Machine-learning estimates for possibly hypothetical materials:

Q: What does ML-DFT (r2SCAN) give for Ag17CrCs36Ru18 (No. 2)?
A: The lead of parallel spins over the best other order is -5 meV per magnetic atom.

Task: estimate the ML-hybrid DFT (HSE06) result for Na3FeSc2O6 (Fddd).
Answer: lead of parallel spins over the best other order -4 meV per magnetic atom